{"compound": "Cs3Nb2Tl3Se8", "space_group": "#10", "method": "ML-r2SCAN+rVV10", "shear modulus G [GPa]": 6.3}
{"compound": "NaMgAs", "space_group": "#61", "method": "ML-r²SCAN", "shear modulus G [GPa]": 26.3}
{"compound": "La3Au4", "space_group": "#148", "method": "ML-r²SCAN", "shear modulus G [GPa]": 15.8}
{"compound": "Ba2Th3N4", "space_group": "P-3m1", "method": "ML-r²SCAN", "shear modulus G [GPa]": 30.4}
{"compound": "CuZn2NiS4", "space_group": "#121", "method": "ML-r²SCAN", "shear modulus G [GPa]": 25.9}
{"compound": "YPd4AgHg", "space_group": "I-4m2", "method": "ML-r²SCAN", "shear modulus G [GPa]": 42.5}
{"compound": "CeRuAl5", "space_group": "#123", "method": "ML-r2SCAN+rVV10", "shear modulus G [GPa]": 73}
{"compound": "Ni34Zn12N11", "space_group": "#65", "method": "ML-r²SCAN", "shear modulus G [GPa]": 73}